{"compound": "P-31m InSiTe3(0001) on Fd-3m La2Hf2O7(110)", "method": "ML-r²SCAN+rVV10", "interfacial dipole energy [eV]": 0.06}
{"compound": "rhombohedral AgScO2(01-12) on cubic NaBr(100), coincidence cell 2", "method": "ML-r²SCAN+rVV10", "interfacial dipole energy [eV]": 0.25}
{"compound": "orthorhombic Sb2Se3(101) on rhombohedral MoS2(0001)", "method": "ML-r²SCAN+rVV10", "interfacial dipole energy [eV]": -0.05}
{"compound": "hexagonal BeO(10-10) on trigonal La2O2Se(01-11)", "method": "ML-r²SCAN+rVV10", "interfacial dipole energy [eV]": 0.82}
{"compound": "cubic TiN(100) on tetragonal BaSrTi2O6(110) [perovskite (100)]", "method": "ML-r²SCAN+rVV10", "interfacial dipole energy [eV]": -1.33}
{"compound": "Cmcm Nb2B3(010) on Fd-3m Si(100), fit 2", "method": "ML-r²SCAN+rVV10", "interfacial dipole energy [eV]": -0.66}
{"compound": "P-3m1 NiTe2(0001) on I41/a SrMoO4(101)", "method": "ML-r²SCAN+rVV10", "interfacial dipole energy [eV]": 0.34}
{"compound": "Pm-3m FeNi3(111) on R-3m Ca2PI(10-14), fit 3", "method": "ML-r²SCAN+rVV10", "interfacial dipole energy [eV]": 2.19}
{"compound": "rhombohedral KYS2(0001) on cubic Mg2Sn(111)", "method": "ML-r²SCAN+rVV10", "interfacial dipole energy [eV]": -2.55}
{"compound": "R-3m SnSb2Te4(0001) on Pnnm RuSb2(101)", "method": "ML-r²SCAN+rVV10", "interfacial dipole energy [eV]": -0.14}
{"compound": "P21/c ZrO2(11-1) on Pnma Sr3SiO(010)", "method": "ML-r²SCAN+rVV10", "interfacial dipole energy [eV]": 1.02}
{"compound": "monoclinic Zn2V2O7(111) on rhombohedral BaTiO3(11-20)", "method": "ML-r²SCAN+rVV10", "interfacial dipole energy [eV]": 1.13}